# Neural-network predictions for known or invented materials

Q: What does ML-r2SCAN give for cubic Co14BRh15 (Fm-3m)?
A: The density of states at the Fermi level is 0.77 per eV per atom.

Q: What does ML-r2SCAN give for LaCo2Sb (R-3m)?
A: The density of states at the Fermi level is 0.505 per eV per atom.

Task: estimate the ML-r2SCAN result for orthorhombic Ti5Sb (Cmmm).
Answer: density of states at the Fermi level 0.77 per eV per atom

Task: estimate the ML-r2SCAN result for tetragonal Y2PAu3Al4 (P-4m2).
Answer: density of states at the Fermi level 0.349 per eV per atom

Q: What does ML-r²SCAN+U+rVV10 give for monoclinic Cs3KV11Cl36 (C2/m)?
A: The density of states at the Fermi level is 0.327 per eV per atom.

Task: estimate the ML-r2SCAN result for tetragonal MgNi2B2 (P4/mbm).
Answer: density of states at the Fermi level 0.262 per eV per atom

Q: What does ML-r2SCAN give for hexagonal PdV (P6_3/mmc)?
A: The density of states at the Fermi level is 0.87 per eV per atom.

Q: What does ML-r2SCAN give for monoclinic TaPt8Zn2 (C2/m)?
A: The density of states at the Fermi level is 0.697 per eV per atom.

Q: What does ML-r2SCAN give for rhombohedral Mg2Sn7 (R-3m)?
A: The density of states at the Fermi level is 0.426 per eV per atom.

Q: What does ML-r2SCAN give for Y2NiGe7 (I41md)?
A: The density of states at the Fermi level is 0.297 per eV per atom.

Task: estimate the ML-r2SCAN result for monoclinic Li6MgTcAg3Ir2Au2 (C2).
Answer: density of states at the Fermi level 0.359 per eV per atom

Task: estimate the ML-r2SCAN result for rhombohedral BaTiPtAg (R3m).
Answer: density of states at the Fermi level 0.73 per eV per atom

Q: What does ML-r2SCAN give for orthorhombic Ti8GaAl2 (Immm)?
A: The density of states at the Fermi level is 0.678 per eV per atom.

Task: estimate the ML-r2SCAN result for Sc5Pt9Si7 (P-6).
Answer: density of states at the Fermi level 0.187 per eV per atom

Q: What does ML-r2SCAN give for triclinic La4Y2Mg7Ag2 (P1)?
A: The density of states at the Fermi level is 0.81 per eV per atom.

Q: What does ML-r2SCAN give for hexagonal ThTa6Sn6 (P6/mmm)?
A: The density of states at the Fermi level is 0.251 per eV per atom.

Task: estimate the ML-r2SCAN result for tetragonal Ca5ErMg3GaNi (P4/mmm).
Answer: density of states at the Fermi level 0.688 per eV per atom

Task: estimate the ML-r2SCAN result for rhombohedral YIrGe (R-3m).
Answer: density of states at the Fermi level 0.357 per eV per atom

Task: estimate the ML-r²SCAN+rVV10 result for orthorhombic Au3Pt2Zn (Cmcm).
Answer: density of states at the Fermi level 0.334 per eV per atom

Task: estimate the ML-r2SCAN result for MgAuCuGe (I-4m2).
Answer: density of states at the Fermi level 0.268 per eV per atom

Task: estimate the ML-r2SCAN result for tetragonal ScWIr2 (P4/mmm).
Answer: density of states at the Fermi level 0.563 per eV per atom

Task: estimate the ML-r2SCAN result for Sr3Au4Mo4 (Immm).
Answer: density of states at the Fermi level 0.506 per eV per atom

Task: estimate the ML-r2SCAN result for tetragonal Y2Cd (I-4).
Answer: density of states at the Fermi level 0.661 per eV per atom

Task: estimate the ML-r²SCAN+rVV10 result for monoclinic AlTiSe3 (P2_1/m).
Answer: density of states at the Fermi level 0.162 per eV per atom

Q: What does ML-r2SCAN give for tetragonal ZnIn9Bi2 (P4/mmm)?
A: The density of states at the Fermi level is 0.441 per eV per atom.

Task: estimate the ML-r2SCAN result for monoclinic YUNb2C4 (C2/m).
Answer: density of states at the Fermi level 0.447 per eV per atom

Task: estimate the ML-r2SCAN result for trigonal La5Mg4Pt (P3).
Answer: density of states at the Fermi level 0.89 per eV per atom

Q: What does ML-r²SCAN+rVV10 give for rhombohedral Sr3Ag3MgSe8 (R-3m)?
A: The density of states at the Fermi level is 0.473 per eV per atom.

Task: estimate the ML-r2SCAN result for orthorhombic HfNbAlC (Fmmm).
Answer: density of states at the Fermi level 0.319 per eV per atom

Q: What does ML-r2SCAN give for rhombohedral Ba3Ti7In2 (R-3m)?
A: The density of states at the Fermi level is 0.705 per eV per atom.

Q: What does ML-r²SCAN+rVV10 give for monoclinic La4AsRh2Se (P2/m)?
A: The density of states at the Fermi level is 0.641 per eV per atom.

Task: estimate the ML-r2SCAN result for monoclinic Hf2TlZn2Sn (P2_1/c).
Answer: density of states at the Fermi level 0.369 per eV per atom